Machine-learning estimates, not calculations

{"formula": "Fm3̄m K₂Pt(110)/Ima2 Ca₂Al₂O₅(010) stack", "xc": "surrogate r2SCAN+rVV10", "separation work [J/m²]": 1.3}